V2In4Mo3O20 (vanadium indium molybdenum oxide) [P-1, No. 2], 300 K by ML-DFT-r2SCAN -> κph with boundary scattering for 100 nm grains 1.33 W m-1 K-1
CuGaLaCsSe6 [C2/m, No. 12], 300 K by ML-r2SCAN+rVV10 -> κph with boundary scattering for 100 nm grains 0.55 W m-1 K-1
Cu2Pd3O8 (copper palladium oxide) [C2/m, No. 12], 300 K by ML-DFT-r2SCAN -> κph with boundary scattering for 100 nm grains 9.2 W m-1 K-1
Ba2Zr3S8 (barium zirconium sulfide) [C2/m, No. 12], 300 K by ML-r2SCAN+rVV10 -> κph with boundary scattering for 100 nm grains 1.68 W m-1 K-1
NiCoCrO4 (nickel cobalt chromium oxide) [P1, No. 1], 300 K by ML-r2SCAN+U -> κph with boundary scattering for 100 nm grains 14.9 W m-1 K-1
K3WF7 (potassium tungsten fluoride) [Cm, No. 8], 300 K by ML-r2SCAN+U -> κph with boundary scattering for 100 nm grains 0.86 W m-1 K-1
Zn2Ge3O8 [C2/m, No. 12], 300 K by ML-DFT-r2SCAN -> κph with boundary scattering for 100 nm grains 7.1 W m-1 K-1
NaDyMo2O8 (sodium dysprosium molybdenum oxide) [P2/c, No. 13], 300 K by ML-DFT-r2SCAN -> κph with boundary scattering for 100 nm grains 1.46 W m-1 K-1